Output of a DFT surrogate for real and hypothetical materials.

When SrGaSiH (space group F-43m) is calculated with ML-r²SCAN + SOC, the conduction-band spin-splitting constant α is 0.1266 eV Å.